Estimates, from a fitted model

For each compound: ML-estimated incompressibility [gigapascals]; ML-estimated mean atomic volume [Å³]; ML-estimated melting temperature [kelvin]
MgK3(CrO3)2 is 80 13.77 1500
GdNO4 is 82 12.30 1200
CoGe3P3 is 100 16.84 1100
BaMn2Al9 [No. 191] is 73 18.33 1400
YRh3B0.22C0.78 is 200 14.09 1800
Y2Nb3Pd4 is 142 18.26 1600
Na2HfO3 (sodium hafnate) is 87 12.51 1900
Lu6NiBi2 is 64 25.6 1600